These calculated values have been blurred a little, so none is exact.

For the barrier height Φ$_{Bp}$ of W3Ag on amorphous SiO2 (remark: a learned potential made the glass; doubtful), approximate r²SCAN with HSE06 band edges yields 5.2 eV.
Question: For Zr$_3$Cu$_4$Si$_2$ on SiGe(110) (remark: this method failed its lab check), what is the barrier height Φ$_{Bp}$ in approximate r²SCAN with HSE06 band edges? Answer: about 0.99 eV.
For reference, the approximate r²SCAN+rVV10 with HSE06 band edges barrier height Φ$_{Bp}$ for the hexagonal lanthanum(0001)/silicon(111) interface (remark: this method failed a lab check: a barrier's change between two metals on one substrate) is about 0.46 eV.
Method: approximate r²SCAN with HSE06 band edges; property: barrier height Φ$_{Bp}$; structure: iridium oxide on germanium(001) (remark: this method failed its lab check); value: 0.58 eV.
With the approximate r²SCAN+rVV10 with HSE06 band edges functional, the barrier height Φ$_{Bp}$ for Pm-3m YPd3(110) on I41/amd CaCrO4(101) (remark: this method failed a lab check: a barrier's change between two metals on one substrate) works out to about 3.1 eV.
For Mo$_3$S$_4$ on indium arsenide (001) (remark: this method failed its lab check), we find the approximate r²SCAN with HSE06 band edges barrier height Φ$_{Bp}$ to be about 0.66 eV.
The predicted barrier height Φ$_{Bp}$ for the PrCd(110)/yttrium oxide (110) interface (remark: this method failed a lab check: a barrier's change between two metals on one substrate; 4f levels left out), using approximate r²SCAN+rVV10 with HSE06 band edges, is about 4.13 eV.
Property: barrier height Φ$_{Bp}$; system: TiSi2 on Si(001), with segregated N (remark: this method failed its lab check); approximate r²SCAN with HSE06 band edges value: about 1.27 eV.
The valence band step from the insulator to the semiconductor that approximate r²SCAN with hybrid band edges assigns to gallium nitride covered by Si$_{0.8}$Nb$_{0.2}$O$_{1.8}$N$_{0.2}$ (remark: a learned potential made the glass) is 1.47 eV.
